Estimated by a model fitted to DFT

zinc-blende ZnS in F-43m, F_S substitutional defect adjacent to the V_Zn defect / ML-HSE06 / binding energy (positive if they attract) (Fermi level at the valence band's top) 0.95 eV
monoclinic HfO2 in P21/c, sodium replacing a hafnium atom paired with scandium at a hafnium site / estimated HSE06 / complex binding energy with E_F at the conduction band's bottom -0.55 eV
anatase TiO2, Fe_Ti-In_Ti pair / surrogate HSE06 / equilibrium binding energy at mid-gap -0.08 eV
silicon, Nb_Si substitutional defect with B substituting for Si as its nearest neighbour / ML-estimated HSE06 / pair binding energy for a Fermi level at mid-gap 0.59 eV
β-SiC, nearest-neighbour pair of an extra Si atom between lattice sites and one Ag atom in place of a host C atom / estimated HSE06 / energy gain upon Ag_C(0) + Si_i(+2) → Ag_C–Si_i(+2) 2.23 eV
alpha-Al2O3, single Mn atom replacing Al and As on the Al sublattice side by side / ML-predicted HSE06 / binding energy at E_F = mid-gap 0.82 eV
Hf0.5Zr0.5O2 in hafnia's polar orthorhombic form, with Hf and Zr in alternate (001) planes, nearest-neighbour configuration of N occupying one O site and Be at an interstitial site / ML-HSE06 / energy lowering upon pairing, N_O(-1) + Be_i(0) → N_O–Be_i(-1) 0.32 eV
α-quartz SiO2, Sr on the Si sublattice with one C atom in an interstitial position as its nearest neighbour / surrogate HSE06 / binding energy of the +2 complex 3.13 eV
monoclinic ZrO2 in P21/c, W substituting for Zr directly beside F at an interstitial site / surrogate HSE06 / energy gain upon W_Zr(0) + F_i(-1) → W_Zr–F_i(-1) 0.09 eV
monoclinic Ga2O3, La in place of one Ga atom next to a Li atom at an interstitial site / estimated HSE06 / binding energy, neutral complex from neutral partners 0.14 eV
fluorite CaF2, nearest-neighbour configuration of Co at an interstitial site and a single Ca vacancy / ML-predicted HSE06 / binding energy for all-neutral constituents 10.54 eV
h-BN in P63/mmc, substitutional Ca on the B site with one Y atom in place of a host B atom as its nearest neighbour / ML-HSE06 / energy released by the reaction Ca_B(-1) + Y_B(0) → Ca_B–Y_B(-1) 0.68 eV
bixbyite In2O3, C occupying one In site paired with a single La atom replacing In at nearest-neighbour distance / ML-predicted HSE06 / Fermi-level-dependent binding energy at mid-gap 0.72 eV
rutile SnO2, first-neighbour pair formed by La at a site normally held by Sn and Cl at a site normally held by O / ML-HSE06 / pair binding energy for a Fermi level at the valence band's top 0.72 eV
hafnon, HfSiO4, Al occupying one Si site with substitutional B on the Hf site as its nearest neighbour / surrogate HSE06 / binding energy of the complex formed via Al_Si(-1) + B_Hf(-3) → Al_Si–B_Hf(-4) -0.66 eV
wurtzite GaN, F_i interstitial beside a S atom occupying a N site / ML-predicted HSE06 / association energy for S_N(+1) + F_i(+1) → S_N–F_i(+2) -0.28 eV
zinc-blende SiGe in F-43m, tin substituting for germanium next to a missing germanium atom, an ordered alloy / ML-estimated HSE06 / neutral-state association energy 0.46 eV
germanium, single O atom replacing Ge and a single F atom replacing Ge on neighbouring sites / ML-HSE06 / energy lowering upon pairing, F_Ge(+1) + O_Ge(0) → F_Ge–O_Ge(+1) 2.73 eV
MgO in Fm-3m, substitutional Ga on the Mg site with Be at a site normally held by Mg as its nearest neighbour / ML-predicted HSE06 / complex binding energy for total charge -1 0.85 eV
β-Si3N4 in P63/m, complex of beryllium in place of one silicon atom and strontium at a silicon site / estimated HSE06 / binding energy of the pair in charge state +1 2.41 eV
wurtzite AlN in P63mc, Mo_Al-O_N complex / ML-HSE06 / binding energy of the complex formed via Mo_Al(+3) + O_N(+1) → Mo_Al–O_N(+4) -2.22 eV
orthorhombic Si2N2O, complex of B replacing a Si atom and a Mg_Si substitution / estimated HSE06 / binding energy when E_F lies at the valence band's top 1.06 eV
diamond, Ag_C-F_i complex / ML-predicted HSE06 / charge-conserving binding energy for Ag_C(+1) + F_i(-1) → Ag_C–F_i(0) 3.08 eV
rutile GeO2, nearest-neighbour configuration of interstitial Cu and substitutional F on the O site / ML-predicted HSE06 / binding energy for all-neutral constituents 0.55 eV